Machine-learning estimates, not calculations

ML-HSE06 predicts that a Ge–vacancy defect pair (Ge_Mg–V_Mg) in rock-salt MgO has a pair binding energy ((Ge_Mg-V_Mg)•• from Ge_Mg•• + V_Mg×, energy cost of separating the pair) of 0.73 eV. ML-HSE06 gives an I–Ni defect pair (I_N–Niᵢ) in wurtzite GaN [P6₃mc] a pair binding energy ((I_N-Niᵢ)•• from I_N•• + Niᵢ×, energy cost of separating the pair) of 0.18 eV. surrogate HSE06 predicts that a Mg–Y defect pair (Mg_Ca–Y_Ca) in fluorite CaF₂ has a pair binding energy (neutral pair from neutral constituents, energy cost of separating the pair) of 0.39 eV. ML-predicted HSE06 gives a Be–Co defect pair (Be_Ga–Coᵢ) in zinc-blende GaP a pair binding energy (neutral pair from neutral constituents, energy cost of separating the pair) of 2.57 eV.